Output of a DFT surrogate for known or invented materials (not calculations):

Q: What does ML-DFT-r2SCAN give for ScAl3N4 [C2/m]?
A: The static dielectric constant is 14.0.

Q: What does ML-DFT-r2SCAN give for LiTiSi2SnN5 [P6_3mc, No. 186]?
A: The static dielectric constant is 22.2.

Task: estimate the ML-r²SCAN+U and HSE06 result for VBiF5 [P2_12_12_1, No. 19].
Answer: static dielectric constant 10.6

Task: estimate the ML-DFT-r2SCAN result for Ba2Bi2O5 [P2_1/m, No. 11].
Answer: static dielectric constant 14.1

Q: What does ML-r²SCAN and r²SCAN+rVV10 give for Bi2ZrO5 [P-4, No. 81]?
A: The static dielectric constant is 43.2.

Task: estimate the ML-r²SCAN and r²SCAN+rVV10 result for C10H11NO2 [P-1].
Answer: static dielectric constant 3.96

Task: estimate the ML-HSEsol result for SnSi [F-43m, No. 216].
Answer: static dielectric constant 13.5

Q: What does ML-r²SCAN and r²SCAN+rVV10 give for BiLaSe2 [R3m]?
A: The static dielectric constant is 27.7.